Ca6MgRu2 (space group C2/m) by ML-r2SCAN → C11 48 GPa
Nb10GaB2C (space group Pma2) by ML-r2SCAN → C11 346 GPa
orthorhombic CaGe2SbN (space group Cmcm) by ML-r2SCAN → C11 110 GPa
cubic Ti3LiCN3 (space group Pm-3m) by ML-r2SCAN → C11 516 GPa